Within ML-r²SCAN, Sr₅Bi₂Te₅SO₆ [R-3, rhombohedral] is found to have an estimated volume deformation potential of the minimum direct band gap of 0.19 eV.

Within ML-r²SCAN, Ca₄Ag₃Mg [Pmm2, orthorhombic] is found to have a −ε′/ε″ (633 nm) of 1.69.

O6H16Ag2I4N2 [P21/c] was studied in ML-r²SCAN+rVV10, where its elastic constant C33 equals 32 GPa.

Within ML-r²SCAN+U, the (0001) surface of ZnPdF6 [R-3] is found to have an occupied surface-state energy relative to the VBM of 0.99 eV.